Source of all values: a machine-learned model estimating the named method's output, not calculations or measurements. Some random noise has been added.

The ML-predicted r²SCAN functional places the interface segregation energy (referenced to the dopant inside the semiconductor, negative if the best interface site attracts it) for interstitial copper at the Ge(100) face beneath a layer of NbPd<sub>3</sub> (remark: an idealized interface) at about -1.3 eV.
With exchange and correlation described by ML-predicted r2SCAN+rVV10, the work of separation after relaxation for the Ir(111)/baddeleyite-type ZrO<sub>2</sub>(-111) interface with a sheet density of 9.0e14 sulfur atoms per cm² (remark: this method failed a lab check: a work of adhesion's change between two substrates) is 0.6 J/m².
Question: For an extra sulfur atom between lattice sites bound to a monovacancy with four C substituted in its first shell in diamond-cubic Ge (Fd-3m), what is the attachment energy (one extra neutral interstitial joining a neutral cluster, positive if bound) in ML-predicted HSE? Answer: 2.9 eV.
The ML-predicted HSE prediction for the E$_{b}$ for neutral defects (positive if bound) of the copper–tantalum complex (Cu$_{\mathrm{i}}$–Ta$_{\mathrm{In}}$) in bixbyite In$_{2}$O$_{3}$ is -0.56 eV.
Within ML-predicted HSE, the E_bind (positive means attraction) for neutral defects for the complex formed by an interstitial vanadium atom and an interstitial sodium atom in sinoite (Si2N2O) comes to about 1.1 eV.
The ML-predicted HSE prediction for the binding energy of the complex (neutral defects, energy cost of separating the pair) of a Sn atom occupying a Ge lattice site neighboring the Hf interstitial (Sn_Ge–Hfᵢ) in zinc blende SiGe (ordered alloy) is 0.4 eV.
[ML-predicted HSE] The binding energy (positive if they attract) (between neutral defects) for Au on Si's site next to Ta on Hf's site in HfSiO4 (I41/amd) is 5.1 eV.
At the ML-predicted HSE level, the binding energy of the complex (neutral defects, energy cost of separating the pair) for a Ni–C defect pair (Ni$_{\mathrm{i}}$–C$_{\mathrm{Ga}}$) in zinc-blende GaP (F$\bar{4}$3m, #216) is 1.6 eV.
Based on ML-predicted r2SCAN+rVV10, the interfacial work of separation (both surfaces relaxed, impurity retained by the one that binds it more strongly) for In(101) deposited over a sheet density of 8.0e14 boron atoms per cm² on Nb-terminated Nb<sub>2</sub>AlC(0001) (remark: this method has passed no lab check, and failed one on pairs that react) is estimated at 2.4 J/m².
Based on ML-predicted HSE, the binding energy of the complex (neutral pair from neutral constituents, > 0 is attractive) for a complex of platinum on a lattice site and sulfur on a lattice site in Si (silicon) is estimated at 2.00 eV.
ML-predicted r²SCAN predicts the interface segregation energy (referenced to the dopant inside the semiconductor, negative if the best interface site attracts it) for interstitial hafnium at the Ge(100) face beneath a layer of Zr (hcp) (remark: an idealized interface) to be about -3.86 eV.
For the pairing energy (neutral defects, > 0 is attractive) for Ag$_{\mathrm{Si}}$–La$_{\mathrm{Si}}$ in zinc blende SiGe (F$\bar{4}$3m, No. 216, ordered alloy phase), the ML-predicted HSE value is about 1.0 eV.
In ML-predicted r²SCAN, the segregation energy per dopant atom associated with the RhO<sub>2</sub>/SiGe(100) heterointerface hosting one beryllium atom in place of a host Si atom (remark: an idealized interface) is -1.96 eV.
Method: ML-predicted HSE; property: complex binding energy for neutral pair from neutral constituents (positive = bound); structure: a ruthenium–ruthenium defect pair (RuSi–RuSi) in zinc-blende Si₀.₅Ge₀.₅ (an ordered alloy); value: about 0.55 eV.
